A fitted model's guesses (not calculations).

- monoclinic LaPuRb2Se4 (P2/m, monoclinic): ML-r2SCAN and r2SCAN+rVV10 clamped-ion polarisability 34.8 Å³ per formula unit